Properties predicted by machine learning for real and hypothetical materials (not first-principles results):

Task: estimate the ML-r2SCAN with HSE06 band edges result for a vanadium substitutional on zirconium in ordered PbZr$_{0.5}$Ti$_{0.5}$O$_3$ [R3m, rhombohedral] (remark: further charges may be stable).
Answer: E$_{CBM}$ - E(0/-1) 1.57 eV

Q: What does ML-r2SCAN+rVV10 with HSE06 band edges give for an arsenic substitutional on selenium ($\mathrm{As_{Se}}$) in manganese selenide [Pnma, orthorhombic] (remark: further charges may be stable)?
A: The E$_{CBM}$ - E(0/-1) is 1.79 eV.

Q: What does ML-r2SCAN+rVV10 with HSE06 band edges give for the hydrogen vacancy ($\mathrm{V_{H}}$) in B$_7$P$_7$H$_{20}$N$_4$ [R$\bar{3}$, rhombohedral] (remark: further charges may be stable)?
A: The E$_{CBM}$ - E(0/-1) is 1.65 eV.

Task: estimate the ML-r2SCAN+rVV10 with HSE06 band edges result for a nitrogen substitutional on selenium ($\mathrm{N_{Se}}$) in germanium diselenide [Fdd2, orthorhombic] (remark: further charges may be stable).
Answer: E$_{CBM}$ - E(0/-1) 1.62 eV